# Surrogate-model predictions for real and hypothetical materials (not calculations)

ML-DFT-r2SCAN run on Y2OSe2 [Pnma] finished: effective mass of a hole (m*_h) = 0.84 m_0
ML-r²SCAN+rVV10 run on CuC10As2H10Cl4 [C2/m] finished: effective mass of a hole (m*_h) = 7.5 m_0
ML-r²SCAN+rVV10 run on K2MgBr2Cl2 [P63/m] finished: effective mass of a hole (m*_h) = 3.4 m_0
ML-DFT-r2SCAN run on AuSbOS [P21] finished: effective mass of a hole (m*_h) = 1.56 m_0
ML-DFT-r2SCAN run on Be3GaAlSi6O18 [P-31c] finished: effective mass of a hole (m*_h) = 4.6 m_0
ML-DFT-r2SCAN run on Li6TlTaO6 [Pm] finished: effective mass of a hole (m*_h) = 1.99 m_0
ML-r²SCAN+rVV10 run on SrAgSeBr [R-3m] finished: effective mass of a hole (m*_h) = 2.12 m_0
ML-DFT-r2SCAN run on NaBrO2 [P1] finished: effective mass of a hole (m*_h) = 3.3 m_0
ML-r²SCAN+U run on TlInF6 [P4/mbm] finished: effective mass of a hole (m*_h) = 2.75 m_0
ML-r²SCAN+rVV10 run on KLiPuCl6 [P-31c] finished: effective mass of a hole (m*_h) = 13.8 m_0
ML-r²SCAN+rVV10 run on KSiIO6 [P312] finished: effective mass of a hole (m*_h) = 12.8 m_0
ML-DFT-r2SCAN run on MnFe2S4 [I-4] finished: effective mass of a hole (m*_h) = 3.4 m_0
ML-DFT-r2SCAN run on Na2RuPbF8 [P-1] finished: effective mass of a hole (m*_h) = 16.9 m_0
ML-r²SCAN+rVV10 run on YAlTe3 [Cmc21] finished: effective mass of a hole (m*_h) = 0.60 m_0
ML-DFT-r2SCAN run on ordered Ge0.5Si0.5Se2 [P21/c] finished: effective mass of a hole (m*_h) = 1.96 m_0
ML-r²SCAN+rVV10 run on Na2Te3 [Cmc21] finished: effective mass of a hole (m*_h) = 0.88 m_0
ML-DFT-r2SCAN run on Ag2CuCl4 [C2/m] finished: effective mass of a hole (m*_h) = 2.32 m_0
ML-DFT-r2SCAN run on SrGa2Ge2O8 [P21/c] finished: effective mass of a hole (m*_h) = 15.9 m_0
ML-r²SCAN+rVV10 run on MnPtS4 [C2/m] finished: effective mass of a hole (m*_h) = 1.02 m_0
ML-r²SCAN+rVV10 run on K3Cr3SnCl12O5 [C2/m] finished: effective mass of a hole (m*_h) = 8.6 m_0
ML-r²SCAN+rVV10 run on DyInI3Br [P21/c] finished: effective mass of a hole (m*_h) = 1.28 m_0
ML-r²SCAN+rVV10 run on C15H12N2O6 [P-1] finished: effective mass of a hole (m*_h) = 9.7 m_0
ML-DFT-r2SCAN run on Li2Ca2As6O18·8H2O [P-1] finished: effective mass of a hole (m*_h) = 18.9 m_0
ML-r²SCAN+rVV10 run on La6HfCl11 [C2/m] finished: effective mass of a hole (m*_h) = 3.3 m_0